Neural-network predictions

Task: estimate the ML-r2SCAN with hybrid band edges result for amorphous P0.8B0.2O2.3 on GaN (remark: a learned potential made the glass; this method failed a lab check).
Answer: electron barrier height 4.9 eV

Task: estimate the ML-r2SCAN with hybrid band edges result for an amorphous Ta0.7B0.3O2.2/GaN stack (remark: a learned potential made the glass; this method failed a lab check).
Answer: electron barrier height 1.4 eV

Task: estimate the ML-r2SCAN with hybrid band edges result for an amorphous Si0.9B0.1O1.95/4H-SiC stack (remark: a learned potential made the glass; this method failed a lab check).
Answer: electron barrier height 3.2 eV

Task: estimate the ML-r2SCAN with hybrid band edges result for an amorphous Nb0.8Al0.2O2.3/GaN stack (remark: a learned potential made the glass; this method failed a lab check).
Answer: electron barrier height 0.9 eV

Task: estimate the ML-r2SCAN with hybrid band edges result for an amorphous Al0.9Y0.1O1.5/WS2 monolayer stack (remark: a learned potential made the glass; this method failed a lab check).
Answer: electron barrier height 2.0 eV

Task: estimate the ML-r2SCAN with hybrid band edges result for amorphous In2Si2O7 on 4H-SiC (remark: a learned potential made the glass; this method failed a lab check).
Answer: electron barrier height -0.8 eV

Task: estimate the ML-r2SCAN with hybrid band edges result for an amorphous Sc0.7La0.3O1.5/InGaSb2 stack (remark: a learned potential made the glass; this method failed a lab check).
Answer: electron barrier height 3.0 eV

Q: What does ML-r2SCAN with hybrid band edges give for an amorphous Zr0.9Zn0.1O1.9/MoS2 monolayer stack (remark: a learned potential made the glass; this method failed a lab check)?
A: The electron barrier height is 1.9 eV.

Q: What does ML-r2SCAN with hybrid band edges give for an amorphous Ca0.7Ta0.3O1.45/MoTe2 monolayer stack (remark: a learned potential made the glass; this method failed a lab check)?
A: The electron barrier height is 2.8 eV.

Q: What does ML-r2SCAN with hybrid band edges give for an amorphous Sn2Si2O7/Ge stack (remark: a learned potential made the glass; this method failed a lab check)?
A: The electron barrier height is 1.0 eV.

Task: estimate the ML-r2SCAN with hybrid band edges result for an amorphous Tb0.5Sn0.5O1.27N0.32/GaN stack (remark: a learned potential made the glass; this method failed a lab check; 4f levels left out).
Answer: electron barrier height -0.2 eV

Task: estimate the ML-r2SCAN with hybrid band edges result for an amorphous Si0.8B0.2O1.63N0.18/Ge stack (remark: a learned potential made the glass; this method failed a lab check).
Answer: electron barrier height 4.4 eV